Predictions of a model fitted to DFT for real and hypothetical materials (not simulated directly)

Formula & Symmetry & System & Method & Remark & Result \\
\hline
trigonal SrCa2O3 & P-3m1, No. 164 & Ag interstitial (Ag(i)) & an ML model of the study of a defect (r²SCAN, against HSE06's band edges, with one trapped carrier's self-interaction removed) & further charges may be stable & energy of formation of the defect with the Fermi energy at the gap centre, in the growth limit that favours it 5.0 eV \\
triclinic CaBi6V4O20 & P-1, No. 2 & Pb substitutional on Bi (Pb(Bi)), Δμ at the growth limit of lowest defect ΔHf & ML-r²SCAN with HSE06 band edges & further charges may be stable & formation energy with the Fermi level at midgap 0.2 eV \\
monoclinic Ga4TiO8 & C2/m, No. 12 & H interstitial (H(i)) & an ML model of the study of a defect (r²SCAN, against HSE06's band edges) & further charges may be stable & energy of formation of the defect with the Fermi energy at the gap centre, in the growth limit that favours it -0.5 eV \\
rhombohedral Ba7Ge(BO3)6 & R-3, No. 148 & Ba-on-Ge antisite defect (Ba(Ge)), Δμ at the growth limit of lowest defect ΔHf & ML-r²SCAN with HSE06 band edges & further charges may be stable & formation energy with the Fermi level at midgap 1.5 eV \\
monoclinic Sr3In2P4 & C2/c, No. 15 & vacant In site (Va(In)), Δμ at the growth limit of lowest defect ΔHf & ML-r²SCAN+rVV10 with HSE06 band edges & further charges may be stable & formation energy with the Fermi level at midgap 1.8 eV \\
tetragonal ReAlSi & I4mm, No. 107 & Pd substitutional on Si (Pd(Si)), Δμ at the growth limit of lowest defect ΔHf & ML-r²SCAN with HSE06 band edges & further charges may be stable & formation energy with the Fermi level at midgap 2.8 eV \\
hexagonal tungsten disulphide & P6_3/mmc, No. 194 & F substitutional on S (F(S)), Δμ at the growth limit of lowest defect ΔHf & ML-r²SCAN+rVV10 with HSE06 band edges & further charges may be stable & formation energy with the Fermi level at midgap 1.8 eV \\
hexagonal silicon carbide & P6_3mc, No. 186 & S substitutional on Si (S(Si)) & an ML model of the study of a defect (r²SCAN, against HSE06's band edges) & further charges may be stable & energy of formation of the defect with the Fermi energy at the gap centre, in the growth limit that favours it 4.8 eV \\
AgScP2S6 & P-31c & N on S's site, in the growth that favours it most & ML-r²SCAN+rVV10 with HSE06 band edges & further charges may be stable & formation energy with the Fermi level at midgap 1.4 eV \\
orthorhombic Pb3ZrTi2O9 & Pmm2, No. 25 & F substitutional on O (F(O)), Δμ at the growth limit of lowest defect ΔHf & ML-r²SCAN with HSE06 band edges & further charges may be stable & formation energy with the Fermi level at midgap -0.1 eV \\
hexagonal strontium aluminate & P6_3, No. 173 & Pu substitutional on Sr (Pu(Sr)), Δμ at the growth limit of lowest defect ΔHf & ML-r²SCAN with HSE06 band edges & further charges may be stable & formation energy with the Fermi level at midgap -0.1 eV \\
CuCd2AlTe4 & I-42m & interstitial H & an ML model of the study of a defect (r²SCAN, against HSE06's band edges) & further charges may be stable & energy of formation of the defect with the Fermi energy at the gap centre, in the growth limit that favours it 1.8 eV \\
ZrO2 & Pca21 & interstitial H, in the growth that favours it most & ML-r²SCAN with HSE06 band edges & further charges may be stable & formation energy with the Fermi level at midgap 1.0 eV \\
Al8SbP7 & F-43m & P vacancy, in the growth that favours it most & ML-r²SCAN with HSE06 band edges & further charges may be stable & formation energy with the Fermi level at midgap 2.2 eV \\
Ag2CuSbS4 & I-42m & interstitial H & an ML model of the study of a defect (r²SCAN, against HSE06's band edges) & further charges may be stable & energy of formation of the defect with the Fermi energy at the gap centre, in the growth limit that favours it 1.1 eV \\
triclinic Sr2Sn2Sb2Se9 & P1, No. 1 & vacant Sn site (Va(Sn)), Δμ at the growth limit of lowest defect ΔHf & ML-r²SCAN+rVV10 with HSE06 band edges & further charges may be stable & formation energy with the Fermi level at midgap 1.2 eV \\
cubic Cd7SnTe8 & F-43m, No. 216 & P substitutional on Te (P(Te)) & an ML model of the study of a defect (r²SCAN+rVV10, against HSE06's band edges) & further charges may be stable & energy of formation of the defect with the Fermi energy at the gap centre, in the growth limit that favours it 0.5 eV \\
rhombohedral GaAlO3 & R32, No. 155 & Si substitutional on Al (Si(Al)), Δμ at the growth limit of lowest defect ΔHf & ML-r²SCAN with HSE06 band edges & further charges may be stable & formation energy with the Fermi level at midgap 0.3 eV \\
monoclinic SnSbIO6 & C2/c, No. 15 & Sn-on-I antisite defect (Sn(I)), Δμ at the growth limit of lowest defect ΔHf & ML-r²SCAN with HSE06 band edges & further charges may be stable & formation energy with the Fermi level at midgap 1.9 eV \\
orthorhombic Zn2SnSiN4 & Pmn2_1, No. 31 & Mn substitutional on Sn (Mn(Sn)) & an ML model of the study of a defect (r²SCAN, against HSE06's band edges) & further charges may be stable & energy of formation of the defect with the Fermi energy at the gap centre, in the growth limit that favours it 1.0 eV \\
rhombohedral CaBi2S4 & R-3m, No. 166 & F substitutional on S (F(S)) & an ML model of the study of a defect (r²SCAN+rVV10, against HSE06's band edges) & further charges may be stable & energy of formation of the defect with the Fermi energy at the gap centre, in the growth limit that favours it 0.6 eV \\
cubic Pa3Rh3Sb4 & I-43d, No. 220 & Fe substitutional on Sb (Fe(Sb)), Δμ at the growth limit of lowest defect ΔHf & ML-r²SCAN with HSE06 band edges & further charges may be stable & formation energy with the Fermi level at midgap 1.9 eV \\
rhombohedral silicon phosphide & R3m, No. 160 & Si-on-P antisite defect (Si(P)), Δμ at the growth limit of lowest defect ΔHf & ML-r²SCAN with HSE06 band edges & further charges may be stable & formation energy with the Fermi level at midgap 1.0 eV \\
rhombohedral ScInSe2 & R3m, No. 160 & H interstitial (H(i)), Δμ at the growth limit of lowest defect ΔHf & ML-r²SCAN+rVV10 with HSE06 band edges & further charges may be stable & formation energy with the Fermi level at midgap 1.2 eV \\
triclinic Li3Mg4In2AlS10 & P1, No. 1 & N substitutional on S (N(S)) & an ML model of the study of a defect (r²SCAN+rVV10, against HSE06's band edges, with one trapped carrier's self-interaction removed) & further charges may be stable & energy of formation of the defect with the Fermi energy at the gap centre, in the growth limit that favours it 2.6 eV \\
Ga2GeS & I-42d & interstitial S, in the growth that favours it most & ML-r²SCAN+rVV10 with HSE06 band edges & further charges may be stable & formation energy with the Fermi level at midgap 2.6 eV \\
DyAlO3 & Cmcm & interstitial H, in the growth that favours it most & ML-r²SCAN with HSE06 band edges & further charges may be stable & formation energy with the Fermi level at midgap 1.1 eV \\
BaMgF4 & I41/a & Ba vacancy, in the growth that favours it most & ML-r²SCAN with HSE06 band edges & further charges may be stable & formation energy with the Fermi level at midgap -1.1 eV \\
Mg2BeSe3 & Cc & Se vacancy, in the growth that favours it most & ML-r²SCAN+rVV10 with HSE06 band edges & further charges may be stable & formation energy with the Fermi level at midgap 2.3 eV \\
monoclinic SrP3 & C2/m, No. 12 & As substitutional on P (As(P)), Δμ at the growth limit of lowest defect ΔHf & ML-r²SCAN with HSE06 band edges & further charges may be stable & formation energy with the Fermi level at midgap 0.0 eV \\
tetragonal MgAs4 & P4_12_12, No. 92 & S substitutional on As (S(As)), Δμ at the growth limit of lowest defect ΔHf & ML-r²SCAN with HSE06 band edges & further charges may be stable & formation energy with the Fermi level at midgap 1.7 eV \\
rhombohedral Cu6Mg3As4S12 & R3, No. 146 & Cr substitutional on Cu (Cr(Cu)) & an ML model of the study of a defect (r²SCAN, against HSE06's band edges) & further charges may be stable & energy of formation of the defect with the Fermi energy at the gap centre, in the growth limit that favours it 2.1 eV \\